Predictions of a model fitted to DFT for known or invented materials (not calculations)

compound & method & remark & barrier height for holes going from In$_{0.125}$Ga$_{0.875}$As$_{0.1875}$Sb$_{0.8125}$ to In$_{0.5625}$Ga$_{0.4375}$As$_{0.125}$P$_{0.5625}$Sb$_{0.3125}$ [eV] \\
\hline
In0.125Ga0.875As0.1875Sb0.8125/In0.5625Ga0.4375As0.125P0.5625Sb0.3125 on InP(001) & ML-HSE06 + spin-orbit coupling & this method failed a lab check & 0.56 \\